Crystal & Symmetry & System & Functional & Remark & Result \\
\hline
Y2NbO5 & P-1 & Cl on O's site, in the growth that favours it most & ML-r²SCAN with HSE06 band edges & further charges may be stable & formation energy with Fermi level in mid gap 1.94 eV \\
Ge2Se6Si & #15 & substitutional Cu impurity at the Si site & an ML model of the study of a defect (r²SCAN+rVV10, against HSE06's band edges) & further charges may be stable & defect's formation energy in mid-gap, under the growth that favours it 0.93 eV \\